Values estimated by a neural network for real and hypothetical materials:

| Compound | Symmetry | Theory | DOS at the Fermi level [per eV per atom] |
|---|---|---|---|
| PdMn7Fe4 | P-1, no. 2 | ML-r2SCAN | 0.62 |
| WSnVHfSe5 | R-3m, no. 166 | ML-r²SCAN+rVV10 | 0.25 |
| Ru10Cu2Zr5Th3 | P4/nmm, no. 129 | ML-r2SCAN | 0.36 |
| Y9CaSi6 | I4/m | ML-r2SCAN | 0.56 |
| GaIrSrSi2 | I-4m2, no. 119 | ML-r2SCAN | 0.30 |
| Ru14MgNb | Amm2 | ML-r2SCAN | 0.9 |
| La4Se3Zn | Pmm2 | ML-r2SCAN | 0.57 |
| ZnNi2Pt6 | C2/m, no. 12 | ML-r2SCAN | 0.8 |
| Ag3IrLa4 | P-3, no. 147 | ML-r2SCAN | 0.8 |
| ZrNb2TaMn | Pm, no. 6 | ML-r2SCAN | 1.0 |
| Al4PdSr | Cmcm, no. 63 | ML-r2SCAN | 0.30 |
| Rh4MgPt2Si3 | P-4m2, no. 115 | ML-r2SCAN | 0.40 |
| AuMgZr2 | P21/m, no. 11 | ML-r2SCAN | 0.7 |
| Y4PdPS2 | P2/m | ML-r2SCAN | 0.54 |
| Rh4Ni6CoV6 | Pm-3, no. 200 | ML-r2SCAN | 0.8 |
| Te3Ga2Ca4 | P-6m2, no. 187 | ML-r2SCAN | 0.15 |